# Values estimated by a neural network for possibly hypothetical materials (not calculations)

Ir2ZrSc in #123; ML-DFT (r2SCAN); universal anisotropy index 0.269
Al3Tc4Zr2C3 in #15; ML-DFT (r2SCAN); universal anisotropy index 0.098
Zn2Sn2Ge4Ir5 in #15; ML-DFT (r2SCAN); universal anisotropy index 0.60
RhNiBa2O6 in #225; ML-DFT (r2SCAN); universal anisotropy index 0.154
NaSbP2S6 in #4; ML-DFT (r2SCAN); universal anisotropy index 1.33
RhBiO in #31; ML-DFT (r2SCAN); universal anisotropy index 0.99
NdSrGe in P4/nmm; ML-DFT (r2SCAN); universal anisotropy index 0.283
IrRu2V in #1; ML-DFT (r2SCAN); universal anisotropy index 0.144